Estimates for ideal, clean interfaces

Si2N2O(110) (Cmc2_1) with a SnS(100) (Pnma) overlayer was studied in estimated r²SCAN+rVV10, where its work of separation equals 0.8 J/m².